glassy MgO-WO3 (molar ratio 63:37) by ML-DFT (r2SCAN) (remark: a learned potential made the glass) -> static dielectric constant 10.9
Pd(001) on a Hf-terminated orthorhombic perovskite-structured SrHfO3(101) substrate by ML-r2SCAN+rVV10 (remark: this method failed a lab check) -> interfacial cleavage energy 1.60 J/m²